README: all listed values are machine-learned estimates of what the stated method would give and should not be cited as calculations or measurements. Some random noise has been added.

The ML-HSE06 value of the binding energy Eb for neutral pair from neutral constituents (energy cost of separating the pair) for the gold–ruthenium complex (Au_Si–Ru_Ge) in zincblende SiGe (modeled as an ordered alloy) is about 0.6 eV.
The ML-HSE06 data give the stepwise interstitial binding energy for the BeV cluster in diamond-cubic germanium (Fd-3m, no. 227) after capturing interstitial Co (remark: all defects neutral) as 3.0 eV.
At the ML-HSE06 level, the binding energy (positive if they attract) (between neutral defects) for the (Al_i + C_Ge) complex in diamond-cubic germanium is 1.2 eV.
Turning to Al on Si's site next to interstitial Mn in zinc-blende SiGe (F-43m, an ordered alloy), the ML-HSE06 pair binding energy (positive means attraction) for neutral pair from neutral constituents amounts to 1.3 eV.
The ML-HSE06 value of the neutral-interstitial binding energy for an extra Cu atom between lattice sites attached to a vacancy whose nearest neighbours include one Te in α-Ge is 2.9 eV.
ML-HSE06 puts the pair binding energy for neutral pair from neutral constituents (positive = bound) for vanadium in an interstitial position next to a substitutional W impurity at the Ge site in zinc-blende SiGe (an ordered alloy) at 2.1 eV.
The ML-HSE06 data give the binding energy E_b (energy released on pairing) for neutral defects for a defect pair of Pt at a substitutional site and Hf at a substitutional site in diamond cubic Si (Fd-3m) as about 1.62 eV.
According to ML-HSE06, the binding energy of the added interstitial for interstitial C attached to a monovacancy with three Sb substituted in its first shell in silicon-I (remark: all defects neutral) equals 2.77 eV.
Note on the Se3InV complex in Si: total binding energy (fully separated minus clustered, neutral charge states throughout) with ML-HSE06 is 8.91 eV.
As for Ge on Si's site next to interstitial Ni in diamond cubic Si (Fd-3m), the binding energy (positive if they attract) (between neutral defects) with ML-HSE06 comes out at 0.0 eV.
As for Fe at an interstitial site bound to a single As4V defect in diamond-cubic Ge (Fd-3m), the neutral-interstitial binding energy with ML-HSE06 comes out at about 2.61 eV.
Entry for a complex of substitutional H on the Si site and O in an interstitial position in zinc-blende SiGe (#216, ordered mixed crystal): ML-HSE06 binding energy (positive if they attract) (between neutral defects) = about 1.41 eV.
The total neutral-cluster binding energy for a vacancy whose nearest neighbours include one Zn and three Si in diamond-cubic germanium, according to ML-HSE06, is about 1.0 eV.
With the ML-HSE06 functional, the interstitial binding energy (relative to the existing neutral cluster and a distant neutral interstitial, positive if bound) for one Cr atom in an interstitial position bound to a vacancy decorated with four Zn on adjacent substitutional sites in α-germanium works out to 2.15 eV.
Checked the ML-HSE06 pair binding energy (neutral pair from neutral constituents, positive = bound) for vanadium in an interstitial position adjacent to Na incorporated on the Si sublattice in zinc-blende Si0.5Ge0.5 (chemically ordered alloy) and got 2.5 eV.
If ML-HSE06 is used for an extra Hf atom between lattice sites attached to a dopant-vacancy complex of composition P4V in Si, the resulting trapping energy (energy released when the neutral cluster binds one more neutral interstitial) is 2.3 eV.
Checked the ML-HSE06 incremental interstitial binding energy for one Co atom in an interstitial position added to the Be4V complex in diamond cubic Si (Fd-3m) (remark: all defects neutral) and got 1.4 eV.
